## Al23La6 (111) surface (No. 225)
ML-r2SCAN results
surface energy: 1.01 J/m2

## amorphous Ti59Bi27La14 oxide
ML-r2SCAN results
remark: a learned potential made the glass
static dielectric constant: 30.1